Estimates for ideal, clean interfaces

According to estimated r2SCAN+rVV10, V₂GaC(0001) grown on Ag(110) has a work of separation of 2.96 J m⁻².